LuScSe$_3$ in Pnma, No. 62 by ML-r2SCAN => mean linear thermal expansion at 300 K 10.9 ppm/K
CoF$_2$ in R3m, No. 160 by ML-r2SCAN, quasi-harmonic to first order => mean linear thermal expansion at 300 K by r2SCAN 14.8 10⁻⁶/K
AlIr6P4 in P-6m2 by ML-r2SCAN, quasi-harmonic to first order => mean linear thermal expansion at 300 K by r2SCAN 8.2 10⁻⁶/K
SrMg$_5$Ge$_3$ in Cmcm, No. 63 by ML-r2SCAN, quasi-harmonic to first order => mean linear thermal expansion at 300 K by r2SCAN 17.4 10⁻⁶/K
Mg$_4$GaSn$_4$ in I4/mmm, No. 139 by ML-r2SCAN, quasi-harmonic to first order => mean linear thermal expansion at 300 K by r2SCAN 23.3 10⁻⁶/K
Rb$_2$Ti$_6$Te$_3$S$_{16}$ in P$\bar{1}$, No. 2 by ML-r2SCAN+rVV10, quasi-harmonic to first order => mean linear thermal expansion at 300 K by r2SCAN 17.0 10⁻⁶/K
Ru3InC in P-62m by ML-r2SCAN, quasi-harmonic to first order => mean linear thermal expansion at 300 K by r2SCAN 8.3 10⁻⁶/K
Zr$_7$Nb$_2$N$_9$ in Fm$\bar{3}$m, No. 225 by ML-r2SCAN, quasi-harmonic to first order => mean linear thermal expansion at 300 K by r2SCAN 7.3 10⁻⁶/K